Estimates, from a fitted model

# ML-estimated linear thermal expansion coefficient [10⁻⁶/K]; ML-estimated average volume per atom [Å³/atom]
MgSb4 12, 30
Cr1.33Fe0.67O3 7.9, 10.1
Mg0.42Ni0.58Fe2O4 9, 10.4
Ca6Mn4Bi2O17 11, 12.0
LuO6 23, 14.1
RbNa2As 35, 28
Br4MoO 30, 28
Ti6Al2B 10, 15.7
Pd0.75Cu0.25Si 13, 14.4
Ti5MoC6 7.9, 10.3
Ba2DyMg2NbS8 13, 24
GaAg3Bi4O9 11, 15.8
BaCoPO5 11, 13.8
RbGeAsO5 11, 14.8
VC0.528N0.352 8, 9.4
Ti4.06Zr0.94Sn3 11, 19.5
Mo0.91V0.09 5.9, 15.3
S2WO7 22, 14.9
ErTiNi 12, 18.6
Gd4Si2Te3O7 11, 17.0
LuLiO2 12, 12.2
Al3Si2Ca3Cu 14, 21
NaCu4S3 29, 16.4
Zr6AlSiC4 8, 15.2
B4.222Se0.1Te0.9 5.8, 11.6
V0.01Fe0.99 12, 11.8
BaTiMnO5 9, 13.0
Ir0.9Rh0.1 6.7, 14.1
Al0.06Mo0.94 6.1, 15.4
Ho3Mn2Si2 11, 20
Y0.3Zr0.7 7.7, 26
LaSiAgO4 9, 13.7